AlW₂Si (No. 123), Al–Si exchange defect, charge: 0
functional: ML-r2SCAN meta-GGA
energy to exchange two nearby atoms: -0.31 eV

IrTi₃ (No. 223), Ir–Ti exchange defect, charge: 0
functional: ML-r2SCAN meta-GGA
energy to exchange two nearby atoms: 1.23 eV

La2Ti4O11 (R3c), La and Ti on each other's sites, charge: 0
functional: ML-r2SCAN meta-GGA
energy to exchange two nearby atoms: 3.11 eV

Os₇HfSr₂₀O₈ (No. 176), Os–Sr exchange defect, charge: 0
functional: ML-r2SCAN+rVV10
energy to exchange two nearby atoms: 4.73 eV

GaCoMn₂ (No. 216), Co–Mn exchange defect, charge: 0
functional: ML-r2SCAN meta-GGA
energy to exchange two nearby atoms: 0.04 eV

Ni2Rh3 (P-3m1), Rh and Ni on each other's sites, charge: 0
functional: ML-r2SCAN meta-GGA
energy to exchange two nearby atoms: -0.05 eV

Al₃YN₄ (No. 8), Al–Y exchange defect, charge: 0
functional: ML-r2SCAN meta-GGA
energy to exchange two nearby atoms: -1.20 eV

TeS (No. 1), S–Te exchange defect, charge: 0
functional: ML-r2SCAN+rVV10
energy to exchange two nearby atoms: 0.01 eV

VZn (Pmma), V and Zn on each other's sites, charge: 0
functional: ML-r2SCAN meta-GGA
energy to exchange two nearby atoms: 1.08 eV

Pt₄Pd₃Nb (No. 139), Pt–Nb exchange defect, charge: 0
functional: ML-r2SCAN meta-GGA
energy to exchange two nearby atoms: 1.20 eV

Mo₉Ir₃Ca₂ (No. 63), Mo–Ir exchange defect, charge: 0
functional: ML-r2SCAN meta-GGA
energy to exchange two nearby atoms: 0.55 eV

Sr₃Sb₂Ag₄ (No. 58), Sb–Sr exchange defect, charge: 0
functional: ML-r2SCAN+rVV10
energy to exchange two nearby atoms: 3.37 eV

SrAgZr2F11 (I41/a), Ag and Sr on each other's sites, charge: 0
functional: ML-r2SCAN meta-GGA
energy to exchange two nearby atoms: 0.79 eV

TaPt3 (Pm-3m), Pt and Ta on each other's sites, charge: 0
functional: ML-r2SCAN meta-GGA
energy to exchange two nearby atoms: 1.17 eV

MgBa₂O₃ (No. 164), Ba–Mg exchange defect, charge: 0
functional: ML-r2SCAN meta-GGA
energy to exchange two nearby atoms: 1.13 eV

Y29ZrGa7Fe28Co6 (R3m), Ga and Y on each other's sites, charge: 0
functional: ML-r2SCAN meta-GGA
energy to exchange two nearby atoms: 1.12 eV